# Predictions of a model fitted to DFT for known or invented materials (not calculations)

TcTeSe (P2_1, No. 4) was studied in ML-r2SCAN+rVV10, quasi-harmonic to first order, where its direction-averaged linear expansion coefficient α_L(300 K) computed with the r2SCAN functional equals 8.1 10⁻⁶/K.
Within ML-r2SCAN, quasi-harmonic to first order, Sc2SnN (Pmmn, No. 59) is found to have a direction-averaged linear expansion coefficient α_L(300 K) computed with the r2SCAN functional of 9.8 10⁻⁶/K.
Within ML-r2SCAN, quasi-harmonic to first order, Sc2ZrO5 (Cmcm) is found to have a direction-averaged linear expansion coefficient α_L(300 K) computed with the r2SCAN functional of 4.8 10⁻⁶/K.
Within ML-r2SCAN, quasi-harmonic to first order, La4CoNi (Pmc2_1, No. 26) is found to have a direction-averaged linear expansion coefficient α_L(300 K) computed with the r2SCAN functional of 9.0 10⁻⁶/K.
BaZr4Si10Ru9 (Fmmm) was studied in ML-r2SCAN, quasi-harmonic to first order, where its direction-averaged linear expansion coefficient α_L(300 K) computed with the r2SCAN functional equals 7.2 10⁻⁶/K.
Within ML-r2SCAN meta-GGA, Zr2N (P4_2/mnm, No. 136) is found to have an α_V/3 at room temperature of 5.4 10⁻⁶/K.
Within ML-r2SCAN meta-GGA, ordered Al0.125Ga0.875N (Cm, No. 8) is found to have an α_V/3 at room temperature of 3.7 10⁻⁶/K.
Within ML-r2SCAN meta-GGA, SrAl2Si2 (P-3m1, No. 164) is found to have an α_V/3 at room temperature of 10.3 10⁻⁶/K.
Within ML-r2SCAN, quasi-harmonic to first order, ScTiSbO6 (Cmmm) is found to have a direction-averaged linear expansion coefficient α_L(300 K) computed with the r2SCAN functional of 5.0 10⁻⁶/K.
Within ML-r2SCAN, quasi-harmonic to first order, AcNbO4 (P2/c, No. 13) is found to have a direction-averaged linear expansion coefficient α_L(300 K) computed with the r2SCAN functional of 8.0 10⁻⁶/K.
Within ML-r2SCAN+rVV10, AgGaTe2 (Cmcm, No. 63) is found to have an α_V/3 at room temperature of 11.1 10⁻⁶/K.
Within ML-r2SCAN meta-GGA, PdSi2 (P4/mmm, No. 123) is found to have an α_V/3 at room temperature of 12.2 10⁻⁶/K.
Ta4As3PO20 (P2_12_12_1, No. 19) was studied in ML-r2SCAN meta-GGA, where its α_V/3 at room temperature equals 2.4 10⁻⁶/K.
CaZr2O5 (I-42m, No. 121) was studied in ML-r2SCAN meta-GGA, where its α_V/3 at room temperature equals 8.6 10⁻⁶/K.
Within ML-r2SCAN, quasi-harmonic to first order, MnRuSn (F-43m, No. 216) is found to have a direction-averaged linear expansion coefficient α_L(300 K) computed with the r2SCAN functional of 10.6 10⁻⁶/K.
Within ML-r2SCAN+rVV10, quasi-harmonic to first order, Sr2Ta4Se3S5 (Imm2, No. 44) is found to have a direction-averaged linear expansion coefficient α_L(300 K) computed with the r2SCAN functional of 7.6 10⁻⁶/K.